| compound | symmetry | case | functional | remark | result |
|---|---|---|---|---|---|
| tetragonal Al-V compound AlV₃ | P4/nmm | (101) face | ML-RPBE | - | Ead of O using RPBE -2.33 eV |
| scheelite-type ZrGeO₄ (112) grown on β-YSF (0001) | - | - | ML-r2SCAN+rVV10 | this method failed a lab check | work of separation 1.41 J m-2 |
| amorphous Ga₁₃Sb₂₉S₅₈ | - | - | ML-hybrid DFT (HSE06) | a learned potential made the glass | estimated band gap Eg excluding band-tail states 2.19 eV |
| monolayer SnO/Au (110) | - | - | ML-r2SCAN+rVV10 with HSE06 band edges | this method failed a lab check | n-type SBH 1.60 eV |
| monoclinic Rb₄ThO₄ (rubidium thorium oxide) | C2/m | - | ML-DFT (r2SCAN) | - | me* 0.56 mₑ |
| tetragonal CsZnPuO₄ (cesium zinc plutonium oxide) | I4mm | - | ML-r2SCAN+U | - | me* 7.9 mₑ |
| amorphous 83.7SiO₂·16.3La₂O₃ | - | - | ML-DFT (r2SCAN) | a learned potential made the glass | energy of formation -3.14 eV/atom |
| orthorhombic LaThNbO₆ (lanthanum thorium niobium oxide) | Pna2₁ | Va_O⁰ center, under oxygen-rich conditions | ML-hybrid DFT (HSE06) | - | defect formation enthalpy ΔHf 6.19 eV |
| monoclinic Li₂Se₃ (lithium selenide) | P2₁/m | - | ML-r2SCAN+rVV10 | - | estimated energy gap 0.74 eV |
| HgPbP14 | Pnma | Si on P's site | ML-r2SCAN with HSE06 band edges | further charges may be stable | ε(0/−) − Ev 0.71 eV |
| CsCuNpS3 | Cmcm | - | ML-r2SCAN+rVV10 | - | me* 3.5 mₑ |
| trigonal Li₂ZrF₆ (101̄0) grown on cubic Si (111) | - | - | ML-r2SCAN+rVV10 | this method failed a lab check | work of separation 0.48 J m-2 |